Machine-learning estimates, not calculations

Compound; Functional; Remark; Work of separation [J/m²]
orthorhombic HfSi(210)/antiperovskite K₃AuO(100) interface; ML-predicted r2SCAN+rVV10; this method failed a lab check: work of separation; 0.83